{"formula": "tetragonal Cu3 O4 Zn1", "sg": "P-4m2", "case": "(100) face, from the bulk band edges", "xc": "ML-HSE06", "ionization potential [eV]": 6.12}
{"formula": "ZnIn2Sn6Te6Se3", "sg": "C2/m", "xc": "ML-r²SCAN", "predicted band gap [eV]": 0.00}
{"formula": "rhombohedral Ba1 O3 Zr1", "sg": "R-3c", "case": "N substituting for O", "xc": "ML-HSE06", "remark": "further charges may be stable", "transition level above valence band (+1/0) [eV]": 1.56}
{"formula": "tetragonal Al3 Co1", "sg": "P4/mmm", "xc": "ML-r²SCAN", "bulk modulus [GPa]": 126}
{"formula": "tetragonal Ge4 Zr5", "sg": "P41212", "xc": "ML-r²SCAN", "resistivity at 300 K [μΩ cm]": 94}
{"formula": "film of trigonal Ag2BaS2(0001) on rhombohedral BiFeO3(11-20)", "xc": "ML-r2SCAN+rVV10", "remark": "this method failed a lab check", "work of separation [J/m²]": 0.71}
{"formula": "monoclinic Pb4(LaO3)Cl6·H2O", "sg": "P21/m", "case": "neutral H-site vacancy, H-rich", "xc": "ML-r2SCAN+rVV10", "formation energy [eV]": 2.55}
{"formula": "amorphous As-S (48 at.% S, balance As)", "xc": "ML-r2SCAN+D3", "remark": "a learned potential made the glass", "formation energy [eV/atom]": -0.02}